ML estimates for materials that may not exist (not calculations):

interface of In0.75Al0.1875Ga0.0625As0.75Sb0.25 with InGaAs (In fraction 0.9375), pseudomorphic on GaSb(001) by ML-HSE06+SOC (remark: this method failed a lab check) → CBO (In0.9375Ga0.0625As relative to In0.75Al0.1875Ga0.0625As0.75Sb0.25) -0.31 eV